ML-r²SCAN+rVV10 with HSE06 band edges predicts that the CdAs2(100)/cubic GaN(111)A heterojunction, coincidence cell 2 has a valence offset (film less substrate) of 1.65 eV. ML-r²SCAN+rVV10 with HSE06 band edges predicts that F-43m CuI(110) on P63/mmc InSe(0001) has a valence offset (film less substrate) of 0.28 eV. ML-r²SCAN+rVV10 with HSE06 band edges predicts that the CaSO4(001)/HfS2(0001) heterojunction has a valence offset (film less substrate) of -1.32 eV. ML-r²SCAN+rVV10 with HSE06 band edges gives Pm-3m Ca3SnO(100) on F-43m AlP(110) a valence offset (film less substrate) of 2.45 eV. ML-r²SCAN+rVV10 with HSE06 band edges predicts that the tetragonal GeO2(110)/ScAl3N4(010) [wurtzite (11-20)] heterojunction has a valence offset (film less substrate) of -1.38 eV. ML-r²SCAN+rVV10 with HSE06 band edges gives the Ag2BaS2(0001)/CuGaS2(103) heterojunction, coincidence cell 2 a valence offset (film less substrate) of -0.37 eV. ML-r²SCAN+rVV10 with HSE06 band edges gives the Sc2S3(001)/RbHoS2(0001) heterojunction (remark: 4f levels left out) a valence offset (film less substrate) of -1.40 eV. ML-r²SCAN+rVV10 with HSE06 band edges gives the Mg2Si(110)/GdScO3(100) heterojunction (remark: 4f levels left out) a valence offset (film less substrate) of 3.97 eV. ML-r²SCAN+rVV10 with HSE06 band edges predicts that the ZrSe3(001)/WO3(001) heterojunction has a valence offset (film less substrate) of 1.87 eV. ML-r²SCAN+rVV10 with HSE06 band edges predicts that the Ba3V2O8(0001)/GeSe(100) heterojunction has a valence offset (film less substrate) of -1.32 eV. ML-r²SCAN+rVV10 with HSE06 band edges gives the Cu3NbSe4(110)/Sr3BiN(110) heterojunction a valence offset (film less substrate) of -1.71 eV. ML-r²SCAN+rVV10 with HSE06 band edges gives the NaCl(100)/Si(111) heterojunction, coincidence cell 3 a valence offset (film less substrate) of -4.05 eV. ML-r²SCAN+rVV10 with HSE06 band edges gives the Sb2Se3(101)/cubic GaN(110) heterojunction, coincidence cell 2 a valence offset (film less substrate) of 0.96 eV. ML-r²SCAN+rVV10 with HSE06 band edges gives P63/mmc AgAlO2(10-10) on F-43m AlP(110) a valence offset (film less substrate) of -1.14 eV. ML-r²SCAN+rVV10 with HSE06 band edges predicts that the Na2Te(110)/MgAl2O4(110) heterojunction has a valence offset (film less substrate) of 2.63 eV. ML-r²SCAN+rVV10 with HSE06 band edges predicts that the GaSb(100)/MgCN2(01-12) heterojunction has a valence offset (film less substrate) of 2.91 eV. ML-r²SCAN+rVV10 with HSE06 band edges gives the PrCuS2(001)/AgGaS2(101) heterojunction (remark: 4f levels left out) a valence offset (film less substrate) of 0.44 eV. ML-r²SCAN+rVV10 with HSE06 band edges gives the MgAs4(100)/SrCaSi(001) heterojunction a valence offset (film less substrate) of -0.60 eV. ML-r²SCAN+rVV10 with HSE06 band edges predicts that the ScAlN2(110) [wurtzite (10-10)]/CuGaS2(101) heterojunction has a valence offset (film less substrate) of -0.97 eV. ML-r²SCAN+rVV10 with HSE06 band edges gives the Bi2O3(010)/BeO(10-10) heterojunction a valence offset (film less substrate) of 1.74 eV. ML-r²SCAN+rVV10 with HSE06 band edges predicts that the Ag3AsS3(11-20)/GaP(110) heterojunction has a valence offset (film less substrate) of 0.15 eV. ML-r²SCAN+rVV10 with HSE06 band edges predicts that the BiF3(010)/hexagonal CdSe(10-10) heterojunction has a valence offset (film less substrate) of -3.23 eV. ML-r²SCAN+rVV10 with HSE06 band edges predicts that the Rb2S3(010)/ScAl3N4(010) [wurtzite (11-20)] heterojunction has a valence offset (film less substrate) of 0.80 eV. ML-r²SCAN+rVV10 with HSE06 band edges gives the BaF2(110)/RuSb2(010) heterojunction a valence offset (film less substrate) of -4.13 eV.